Estimates, from a fitted model

# ML-estimated bandgap [eV]; ML-estimated temperature of fusion [K]
Cs$_{3}$Bi$_{0.94}$Sb$_{1.06}$Br$_{9}$ | 2.38 926
ZnAgSe3 | 1.35 883
In$_{2}$GaSb$_{3}$ (I$\bar{4}$m2, no. 119) | 0.27 828
CrAsSe$_{4}$ | 0.74 913
Yb$_{3}$SiAgO$_{7}$ | 3.71 2032
P$_{0.96}$Sb$_{0.04}$ (Cmce, no. 64) | 0.26 874
Cs$_{0.4}$Rb$_{1.6}$HfCl$_{6}$ | 5.28 1056
CsErZnS0.09Se2.91 | 2.52 1507